Predictions of a model fitted to DFT for materials that may not exist.

With ML-r2SCAN+rVV10, we obtain for In(101)/V2C(111) (remark: this method failed a lab check) a work of separation of 2.43 J/m².
Calculations on CrRh3Zn2 (Cmmm) with ML-r2SCAN yield a bulk modulus of 200 GPa.